La2Ni4Sb2O4S5 in I4/mmm, (001) surface by ML-r2SCAN+rVV10 => surface energy 0.5 J/m2
CaSb2O6 in P42/mnm, (310) surface by ML-r2SCAN => surface energy 1.2 J/m2
(20-1)-oriented In5O7 surface in No. 12 by ML-r2SCAN => surface energy 0.7 J/m2
(0001)-oriented CaAl2 surface in No. 194 by ML-r2SCAN => surface energy 1.0 J/m2
ZnTaN2 in Pmma, (111) surface by ML-r2SCAN => surface energy 1.0 J/m2
Ho3Pt3Ga8 in Immm, (112) surface by ML-r2SCAN => surface energy 1.3 J/m2
(001)-oriented CaRuGe surface in No. 62 by ML-r2SCAN+rVV10 => surface energy 1.3 J/m2
(110)-oriented Mg2NiNb2O8 surface in No. 15 by ML-r2SCAN+U => surface energy 1.2 J/m2
Ba2Be3As2Se2 in I4/mmm, (103) surface by ML-r2SCAN => surface energy 0.4 J/m2
Sn2TeI2 in R-3m, (0001) surface by ML-r2SCAN => surface energy 0.0 J/m2
HoGaO3 in P63cm, (11-20) surface by ML-r2SCAN+rVV10 => surface energy 1.2 J/m2
Ag5In4 in P-1, (001) surface by ML-r2SCAN => surface energy 0.6 J/m2
(011)-oriented LiBiO3 surface in No. 56 by ML-r2SCAN => surface energy 0.9 J/m2
(100)-oriented YZr3N4 surface in No. 221 by ML-r2SCAN+rVV10 => surface energy 1.6 J/m2
(100)-oriented BeSiN2 surface in No. 33 by ML-r2SCAN+rVV10 => surface energy 2.9 J/m2
(10-11)-oriented Li5Y3SiIr2N surface in No. 187 by ML-PBEsol => surface energy 1.0 J/m2